Machine-learning estimates for materials that may not exist:

CuAg₈F₁₃ (Cm); ML-r²SCAN (remark: without LO-TO splitting); highest zone-center phonon 456 cm-1
BaAg₂O₃ (Pmmn); ML-PBEsol+U (remark: without LO-TO splitting); highest zone-center phonon 512 cm-1
V₂GeSi₃ (Pmmn); ML-r²SCAN (remark: without LO-TO splitting); highest zone-center phonon 431 cm-1
Y₄TiSi₂O₉F₆ (Cmcm); ML-r²SCAN (remark: without LO-TO splitting); highest zone-center phonon 991 cm-1
BiCrTeO₆ (P-31c); ML-r2SCAN+U (remark: without LO-TO splitting); highest zone-center phonon 711 cm-1
YZr₆Sc₂Sb₃ (Pm); ML-r²SCAN (remark: without LO-TO splitting); highest zone-center phonon 233 cm-1
SrMg₆VCuO₁₀ (Pnma); ML-r²SCAN (remark: without LO-TO splitting); highest zone-center phonon 771 cm-1
Au4As3Bi (Pmm2); ML-r2SCAN+rVV10 (remark: without LO-TO splitting); highest zone-center phonon 199 cm-1
H5Re2O10 (C2221); ML-PBEsol+U (remark: without LO-TO splitting); highest zone-center phonon 3432 cm-1
BaSrMgSi2O7 (P21); ML-r²SCAN (remark: without LO-TO splitting); highest zone-center phonon 1018 cm-1
TiS₂ (P4₂/mnm); ML-r2SCAN+U (remark: without LO-TO splitting); highest zone-center phonon 391 cm-1
HgCd₃Te₄ (C2); ML-HSEsol (remark: without LO-TO splitting); highest zone-center phonon 157 cm-1
Rb₂BaSn₂O₆ (P2₁/m); ML-r²SCAN (remark: without LO-TO splitting); highest zone-center phonon 663 cm-1
NbCr₂GaSeF₁₁ (P3m1); ML-r2SCAN+U (remark: without LO-TO splitting); highest zone-center phonon 664 cm-1
ZnAlGaSe₄ (I-4); ML-r²SCAN (remark: without LO-TO splitting); highest zone-center phonon 358 cm-1
GdHI₂ (P6₃/mmc); ML-r2SCAN+rVV10 (remark: without LO-TO splitting); highest zone-center phonon 943 cm-1
SiTeS₄ (C2/m); ML-r²SCAN (remark: without LO-TO splitting); highest zone-center phonon 461 cm-1
CsNO₃ (Pnma); ML-r2SCANh (remark: without LO-TO splitting); highest zone-center phonon 1448 cm-1
HfSnN₆ (P6₃mc); ML-r²SCAN (remark: without LO-TO splitting); highest zone-center phonon 1935 cm-1
Co₄O₃(OH)₂ (P-3m1); ML-r2SCAN+D4 (remark: without LO-TO splitting); highest zone-center phonon 2700 cm-1
Ba₂ScLi₅Se₆ (C2/m); ML-r2SCAN+rVV10 (remark: without LO-TO splitting); highest zone-center phonon 408 cm-1
MgGaAt₅ (P2₁/m); ML-r²SCAN (remark: without LO-TO splitting); highest zone-center phonon 252 cm-1
Fe2Al3Ni3 (Pmm2); ML-r²SCAN (remark: without LO-TO splitting); highest zone-center phonon 375 cm-1
ZrAs₂Se₆ (R3); ML-r2SCAN+rVV10 (remark: without LO-TO splitting); highest zone-center phonon 304 cm-1